Ba3Dy2P4Se16 — ML-estimated bandgap: 1.58 electron volts

Rb2EuGeS4 — ML-estimated bandgap: 2.36 electron volts

LiBi2S4Ag — ML-estimated bandgap: 0.97 electron volts

Na0.8Ag1.2MoO4 — ML-estimated bandgap: 3.81 electron volts

HfHg3Se2Br6 — ML-estimated bandgap: 2.58 electron volts

Ca2As2S5 (P2_1) — ML-estimated bandgap: 2.09 electron volts

Li0.96Cd0.1Ge1.9Ga0.04N3 — ML-estimated bandgap: 3.61 electron volts

RbAg0.7Na0.3F3 — ML-estimated bandgap: 1.57 electron volts

CsNd0.8Y0.2Te2 — ML-estimated bandgap: 3.12 electron volts

La6Re2Bi2Os2O23 — ML-estimated bandgap: 1.32 electron volts

Rb2IrBr6 — ML-estimated bandgap: 1.29 electron volts

CaTe0.25S0.75 — ML-estimated bandgap: 3.90 electron volts